Ca4Mg3H14 (P-62m, no. 189) was studied in ML-r2SCAN shifted to the HSE06 gap, where its optical absorption edge at 10 μm⁻¹ (direct transitions only) equals 4.98 eV.
K2BO2(ONa) (Ima2, no. 46) was studied in ML-r2SCAN shifted to the HSE06 gap, where its optical absorption edge at 10 μm⁻¹ (direct transitions only) equals 6.96 eV.
Cs2SbGe2S7 (C2/c) was studied in ML-r2SCAN shifted to the HSE06 gap + SOC, where its optical absorption edge at 10 μm⁻¹ (direct transitions only) equals 2.53 eV.
K2CoCl4F2 (C2/m, no. 12) was studied in ML-r2SCAN+U shifted to the HSE06 gap, where its optical absorption edge at 10 μm⁻¹ (direct transitions only) equals 2.35 eV.
Within ML-r2SCAN+rVV10 shifted to the HSE06 gap, AgNaAs2O6 (C2/c, no. 15) is found to have an optical absorption edge at 10 μm⁻¹ (direct transitions only) of 5.31 eV.
Within ML-r2SCAN shifted to the HSE06 gap, LuOsO4 (P21/c, no. 14) is found to have an optical absorption edge at 10 μm⁻¹ (direct transitions only) of 2.23 eV.
Mg2P2Se6 (R-3, no. 148) was studied in ML-r2SCAN+rVV10 shifted to the HSE06 gap, where its optical absorption edge at 10 μm⁻¹ (direct transitions only) equals 3.55 eV.
Within ML-r2SCAN+rVV10 shifted to the HSE06 gap, Ta3AgSI2Br7 (Pbam, no. 55) is found to have an optical absorption edge at 10 μm⁻¹ (direct transitions only) of 1.73 eV.